Estimates for ideal, clean interfaces

Q: What does ML-predicted r2SCAN+rVV10 give for P63/mmc Co(0001) on P4/mmm MnPd(110)?
A: The separation work is 3.8 J m⁻².

Q: What does ML-predicted r2SCAN+rVV10 give for the LiF(001)–CoAl(110) interface (remark: this method failed a lab check: a work of adhesion's change between two substrates)?
A: The ideal work of separation (W_sep) is 0.3 J m⁻².

Task: estimate the ML-predicted r2SCAN+rVV10 result for orthorhombic V3B4(001) with a B2 HoRh(100) overlayer.
Answer: separation work 4.7 J m⁻²

Task: estimate the ML-predicted r2SCAN+rVV10 result for fluorite CaF2(111) with a rhombohedral RbPrSe2(10-11) overlayer.
Answer: separation work 0.3 J m⁻²